Properties predicted by machine learning for known or invented materials (not calculations):

Within ML-r²SCAN, BaRh2Zn5 (I-4m2) is found to have a bulk modulus of 73 GPa.
Within ML-r²SCAN, Y4MgZn2Ga (R-3m) is found to have an estimated band gap of 0.00 eV.
Within ML-r2SCAN+rVV10 with HSE06 band edges, CoAl(110) bonded to Nb₂O₅(111) is found to have an electron barrier of 0.44 eV.
Within ML-r2SCAN+rVV10, melt-quenched amorphous Ga–Zr–O (23.5 at.% Ga, 13.8 at.% Zr and 62.8 at.% O) (remark: a learned potential made the glass) is found to have a density of 5.28 g/cm³.
Within ML-PBEsol + spin-orbit coupling, VTi₃C₂N (#189) is found to have a resistivity at 300 K of 34.5 μΩ cm.
ZnCoRbF₆ (#62) was studied in ML-PBE0, where its electronic permittivity equals 2.31.
Within ML-r2SCAN+rVV10, Hg₄Te₃Se (#31) (remark: without LO-TO splitting) is found to have a top optical phonon of 162 cm⁻¹.
As replacing Ge in ZnGeP₂ (#122) was studied in ML-DD-RSH-CAM (remark: further charges may be stable), where its transition level above valence band (+1/0) equals 1.43 eV.
Within ML-r²SCAN, Zn2Cr8CoNi3Mo (R3m) is found to have a plasma frequency of 2.04 eV.
Mg₃B₂ (#166) was studied in ML-r2SCAN+rVV10, where its bulk modulus equals 76 GPa.
Within ML-HSE, K₂Se(110) (#225) (from the bulk band edges) is found to have an ionization potential of 4.56 eV.
Within ML-r²SCAN, HfPdTeO₆ (#163) is found to have a shear modulus of 56 GPa.
Pu₂BiTl₃Se₆ (#12) was studied in ML-r2SCAN+rVV10, where its estimated band gap equals 0.73 eV.
Within ML-HSE06 + spin-orbit coupling, In0.8125Al0.125Ga0.0625Sb/In0.25Al0.75Sb on In0.375Al0.625Sb(001) (remark: this method failed a lab check) is found to have a hole barrier from the first layer into the second of 0.36 eV.
VWGaO₆ (#7) was studied in ML-r2SCAN+U and HSE06, where its static permittivity equals 28.9.
CoB (#62) was studied in ML-r2SCAN, quasi-harmonic to first order, where its mean linear thermal expansion at 300 K by r2SCAN equals 7.4 10⁻⁶/K.
Within ML-r2SCAN+rVV10 with HSE06 band edges, P3121 BeF2(10-11) on P63/mmc BN(0001) is found to have a valence offset (film less substrate) of -5.70 eV.
Within ML-r²SCAN, Cr₂Er₅Si₁₀Sb₁₀ (#1) is found to have an energy of formation of -0.35 eV per atom.
a WC(101̄1)/HfC(100) junction was studied in ML-r2SCAN+rVV10 (remark: this method failed a lab check), where its work of separation equals 3.94 J/m².
Within ML-r²SCAN, WNbPt₅ (#123) is found to have a plasma frequency of 4.15 eV.
Within ML-HSE, ZnCs₂SiO₄ (#36) is found to have an estimated band gap of 5.19 eV.
Within ML-r2SCAN+rVV10 with HSE06 band edges, a film of MnS(100) on tetragonal GeO₂(100) is found to have a valence offset (film less substrate) of 3.33 eV.
ZnCu₂F (#187) was studied in ML-r2SCAN+rVV10, where its shear modulus equals 33.6 GPa.
Zn replacing Ga in ordered inverse spinel Ga₂MgO₄ (#91) was studied in ML-r2SCAN with HSE06 band edges (remark: further charges may be stable), where its transition level above valence band (+1/0) equals 0.82 eV.
amorphous Ti0.9Sr0.1O1.9 on SiGe3 was studied in ML-r2SCAN with hybrid band edges (remark: a learned potential made the glass; this method failed a lab check), where its electron barrier equals 0.89 eV.
Within ML-r2SCAN+rVV10, a Sn(101)/Na₂Te(111) junction (remark: this method failed a lab check) is found to have a work of separation of 0.40 J/m².
Within ML-r2SCAN+rVV10 with HSE06 band edges, Sb(0001) bonded to AlF₃(101̄0) is found to have an electron barrier of 2.19 eV.
Within ML-HSE, TiCa₂O₄ (#139) is found to have an estimated band gap of 3.42 eV.
Within ML-r²SCAN, melt-quenched amorphous La–Hf–Pb–O (16.6 at.% La, 16.2 at.% Hf, 4.9 at.% Pb and 62.3 at.% O) (remark: a learned potential made the glass) is found to have a static dielectric constant of 22.9.
Within ML-r²SCAN, Ba2Lu(BO3)2Cl (P21/m) is found to have an electronic permittivity of 3.12.
Ni8B5As5 (P63/mmc) was studied in ML-GGA-PBEsol, where its resistivity at 300 K equals 29.7 μΩ cm.
Within ML-r²SCAN, Au₃RhMg₄ (#123) is found to have a plasma frequency of 6.62 eV.